Estimated by a model fitted to DFT

formula & symmetry & system & method & migration barrier [eV] \\
\hline
zinc-blende boron arsenide & - & Ta_i migration, 1- charge state & ML-estimated HSE06 & 2.72 \\
ZrO2 & P42/nmc & W migration by the interstitial mechanism, tetragonal, charge 0 & estimated r2SCAN & 1.85 \\